Machine-learning estimates, not calculations

{"formula": "P63/mmc Ru(10-10) on P63/mmc Cr2AlC(10-10)", "xc": "ML-predicted r2SCAN+rVV10", "work of separation [J/m^2]": 3.77}
{"formula": "Im-3m Li(111)/R-3m KSmS2(10-14)", "xc": "ML-predicted r2SCAN+rVV10", "remark": "this method failed a lab check: work of separation", "work of separation [J/m^2]": 0.86}